Estimates from a network trained on simulations for real and hypothetical materials

When Si/In0.75Ga0.25P on Ge(110) is calculated with ML-HSE06+SOC (remark: this method failed a lab check), the CBO (In0.75Ga0.25P − Si) is 0.35 eV. When the InGaAs (In content 18.75%)/MgSTe (Te content 6.25%) heterojunction, strained to Si (001) is calculated with ML-HSE06+SOC (remark: this method failed a lab check), the CBO (MgS0.9375Te0.0625 − In0.1875Ga0.8125As) is 0.49 eV. We ran ML-HSE06+SOC on the InGaAs (In content 75%)/In0.3125Al0.625Ga0.0625As0.9375P0.0625 heterojunction, strained to InP (001) (remark: this method failed a lab check) and found that its CBO (In0.3125Al0.625Ga0.0625As0.9375P0.0625 − In0.75Ga0.25As) is 0.84 eV. We ran ML-HSE06+SOC on the SiGe (Ge content 25%)/SiSn (Sn content 68.75%) heterojunction, strained to GaAs (110) (remark: this method failed a lab check) and found that its CBO (Si0.3125Sn0.6875 − Si0.75Ge0.25) is -0.07 eV. We ran ML-HSE06+SOC on Al0.875Ga0.125As/In0.1875Al0.0625Ga0.75As on GaAs(001) (remark: this method failed a lab check) and found that its CBO (In0.1875Al0.0625Ga0.75As − Al0.875Ga0.125As) is -0.30 eV. We ran ML-HSE06+SOC on the InGaAs (In content 56.25%)/InAsP (P content 50%) heterojunction, strained to GaAs (110) (remark: this method failed a lab check) and found that its CBO (InAs0.5P0.5 − In0.5625Ga0.4375As) is 0.01 eV. When In0.75Al0.25As0.3125P0.125Sb0.5625/GaSb on CdTe(110) is calculated with ML-HSE06+SOC (remark: this method failed a lab check), the CBO (GaSb − In0.75Al0.25As0.3125P0.125Sb0.5625) is 0.12 eV. When the In0.1875Al0.125Ga0.6875As/HgZnS (Hg content 37.5%) heterojunction, strained to GaAs (001) is calculated with ML-HSE06+SOC (remark: this method failed a lab check), the CBO (Hg0.375Zn0.625S − In0.1875Al0.125Ga0.6875As) is -0.46 eV. When the InAlP (In content 31.25%)/In0.1875Al0.5625Ga0.25As heterojunction, strained to GaAs (001) is calculated with ML-HSE06+SOC (remark: this method failed a lab check), the CBO (In0.1875Al0.5625Ga0.25As − In0.3125Al0.6875P) is 0.32 eV. We ran ML-HSE06+SOC on the GaSb/AlGaSb (Al content 81.25%) heterojunction, strained to InP (001) (remark: this method failed a lab check) and found that its CBO (Al0.8125Ga0.1875Sb − GaSb) is -0.07 eV. We ran ML-HSE06+SOC on the ZnCdSe (Zn content 31.25%)/AlAsSb (Sb content 37.5%) heterojunction, strained to InP (110) (remark: this method failed a lab check) and found that its CBO (AlAs0.625Sb0.375 − Zn0.3125Cd0.6875Se) is 0.90 eV. When the AlP/Hg0.625Zn0.375S0.75Te0.25 heterojunction, strained to InP (001) is calculated with ML-HSE06+SOC (remark: this method failed a lab check), the CBO (Hg0.625Zn0.375S0.75Te0.25 − AlP) is -0.68 eV. We ran ML-HSE06+SOC on the InAlAs (In content 18.75%)/In0.5Ga0.5As0.75Sb0.25 heterojunction, strained to In0.375Al0.625Sb (110) (remark: this method failed a lab check) and found that its CBO (In0.5Ga0.5As0.75Sb0.25 − In0.1875Al0.8125As) is -0.62 eV. When the ZnCdSe (Zn content 31.25%)/InPSb (Sb content 56.25%) heterojunction, strained to GaSb (001) is calculated with ML-HSE06+SOC (remark: this method failed a lab check), the CBO (InP0.4375Sb0.5625 − Zn0.3125Cd0.6875Se) is 0.07 eV. We ran ML-HSE06+SOC on the CdSSe (Se content 68.75%)/GaPSb (Sb content 87.5%) heterojunction, strained to GaSb (001) (remark: this method failed a lab check) and found that its CBO (GaP0.125Sb0.875 − CdS0.3125Se0.6875) is 0.50 eV. We ran ML-HSE06+SOC on the AlAsP (P content 56.25%)/Ge heterojunction, strained to GaAs (001) (remark: this method failed a lab check) and found that its CBO (Ge − AlAs0.4375P0.5625) is 0.26 eV. We ran ML-HSE06+SOC on the Zn0.3125Cd0.125Mg0.5625S0.4375Se0.5625/Hg0.375Mg0.625S0.9375Se0.0625 heterojunction, strained to ZnTe (001) (remark: this method failed a lab check) and found that its CBO (Hg0.375Mg0.625S0.9375Se0.0625 − Zn0.3125Cd0.125Mg0.5625S0.4375Se0.5625) is -0.67 eV. We ran ML-HSE06+SOC on In0.8125Al0.1875As0.375P0.625/In0.75Al0.25As0.5P0.5 on InP(001) (remark: this method failed a lab check) and found that its CBO (In0.75Al0.25As0.5P0.5 − In0.8125Al0.1875As0.375P0.625) is 0.03 eV. We ran ML-HSE06+SOC on the InAlAs (In content 43.75%)/InP heterojunction, strained to GaSb (001) (remark: this method failed a lab check) and found that its CBO (InP − In0.4375Al0.5625As) is -0.23 eV. When Al0.6875Ga0.3125As/InSb on Al0.6875Ga0.3125P(001) is calculated with ML-HSE06+SOC (remark: this method failed a lab check), the CBO (InSb − Al0.6875Ga0.3125As) is -0.60 eV. We ran ML-HSE06+SOC on the In0.5625Ga0.4375As0.875P0.125/In0.4375Al0.5625As0.5625Sb0.4375 heterojunction, strained to GaAs (001) (remark: this method failed a lab check) and found that its CBO (In0.4375Al0.5625As0.5625Sb0.4375 − In0.5625Ga0.4375As0.875P0.125) is 0.49 eV. We ran ML-HSE06+SOC on the In0.125Ga0.875As0.125Sb0.875/In0.5625Ga0.4375As0.375Sb0.625 heterojunction, strained to InP (001) (remark: this method failed a lab check) and found that its CBO (In0.5625Ga0.4375As0.375Sb0.625 − In0.125Ga0.875As0.125Sb0.875) is -0.35 eV. We ran ML-HSE06+SOC on the In0.0625Al0.5Ga0.4375As/GaAsSb (Sb content 37.5%) heterojunction, strained to InP (001) (remark: this method failed a lab check) and found that its CBO (GaAs0.625Sb0.375 − In0.0625Al0.5Ga0.4375As) is -0.30 eV. We ran ML-HSE06+SOC on the ZnSTe (Te content 56.25%)/AlGaAs (Al content 87.5%) heterojunction, strained to InP (001) (remark: this method failed a lab check) and found that its CBO (Al0.875Ga0.125As − ZnS0.4375Te0.5625) is -0.16 eV. When the InAlN (In content 6.25%)/AlGaN (Al content 56.25%) heterojunction, strained to GaN (10−10) is calculated with ML-HSE06+SOC (remark: this method failed a lab check), the CBO (Al0.5625Ga0.4375N − In0.0625Al0.9375N) is -0.26 eV. We ran ML-HSE06+SOC on the GaSb/AlAsSb (Sb content 56.25%) heterojunction, strained to InAs (001) (remark: this method failed a lab check) and found that its CBO (AlAs0.4375Sb0.5625 − GaSb) is 0.12 eV. When the In0.6875Ga0.3125As0.25P0.75/InP heterojunction, strained to In0.625Al0.375As (001) is calculated with ML-HSE06+SOC (remark: this method failed a lab check), the CBO (InP − In0.6875Ga0.3125As0.25P0.75) is 0.07 eV. When the CdS0.375Se0.5625Te0.0625/ZnCdTe (Zn content 43.75%) heterojunction, strained to ZnTe (001) is calculated with ML-HSE06+SOC (remark: this method failed a lab check), the CBO (Zn0.4375Cd0.5625Te − CdS0.375Se0.5625Te0.0625) is 0.94 eV. When the Si0.6875Ge0.1875Sn0.125/Hg0.125Zn0.125Mg0.75S heterojunction, strained to Si (001) is calculated with ML-HSE06+SOC (remark: this method failed a lab check), the CBO (Hg0.125Zn0.125Mg0.75S − Si0.6875Ge0.1875Sn0.125) is 0.12 eV. We ran ML-HSE06+SOC on the Al0.125Ga0.875As0.5625Sb0.4375/InAlAs (In content 37.5%) heterojunction, strained to GaSb (001) (remark: this method failed a lab check) and found that its CBO (In0.375Al0.625As − Al0.125Ga0.875As0.5625Sb0.4375) is 0.25 eV. When the AlAsP (P content 12.5%)/AlAs heterojunction, strained to In0.75Al0.25P0.9375Sb0.0625 (110) is calculated with ML-HSE06+SOC (remark: this method failed a lab check), the CBO (AlAs − AlAs0.875P0.125) is 0.07 eV. When the GaP/AlAs heterojunction, strained to GaAs0.25P0.75 (110) is calculated with ML-HSE06+SOC (remark: this method failed a lab check), the CBO (AlAs − GaP) is -0.57 eV.